Approximate values from a learned model for materials that may not exist (not first-principles results)

Compound  Symmetry  System  Method  Remark  Result
Na4Pb2Te5  P-1  -  ML-r2SCAN+rVV10  -  effective hole mass 1.08 m0
Ag3P11  Cm  -  ML-GW (G0W0@r2SCAN)  -  predicted VBM–CBM gap 1.42 eV
SrTe  Fm-3m  Li on Sr's site, in the growth that favours it most  ML-r2SCAN+rVV10 with HSE06 band edges  further charges may be stable  E_form (E_F at midgap) 0.34 eV
CaNi2Cu3  P6/mmm  (10-13) surface plane  ML-r²SCAN  -  WF 3.82 eV
amorphous SiO2/HfO2 interface modified by an oxide layer of 50 at.% Ga and 50 at.% Pa on a cation basis  -  -  ML-r²SCAN  a learned potential made the glass; this method failed a lab check; the HfO2 is largely crystalline  threshold voltage shift ΔV_th -0.034 V
NdCrSe3  Pnma  (100) surface  ML-r²SCAN  4f levels left out  ionization energy 5.47 eV
AgCoAsO4  I-4  -  ML-r2SCAN and HSE06  -  high-frequency relative permittivity 3.21
CaRhAl  P4/nmm  -  ML-r²SCAN  -  Drude plasma frequency 3.11 eV
Si-terminated ruthenium monosilicide (111) covered by silver(001)  -  -  ML-r2SCAN+rVV10  this method failed a lab check  interfacial work of separation 2.21 J m-2
Sr2AuTaO6  P2_1/m  neutral tantalum monovacancy (V_Ta), tantalum-rich environment  ML-r²SCAN  -  formation enthalpy 14.64 eV
Zr3Be6Sb6O23  P2_1/c  (11-3) surface plane  ML-GGA-PBEsol  -  ionization energy 6.06 eV
Ta7Si  Cmcm  -  ML-r²SCAN  -  predicted VBM–CBM gap 0.00 eV
Cs3SiF7  P1  -  ML-r²SCAN  -  high-frequency relative permittivity 2.10
Ba5Pd4S  P-4m2  interstitial sulfur (S_i) diffusion, path: the easiest  ML-HSE06 on a learned potential's paths  -  diffusion energy barrier 0.79 eV
MnZr4S8  R-3m  -  ML-r²SCAN  -  G 38.0 GPa
amorphous Hf40Si33W27 oxide  -  -  ML-r2SCAN with HSE06's shift  a learned potential made the glass; this method failed a lab check  predicted Tauc gap energy E_T 4.38 eV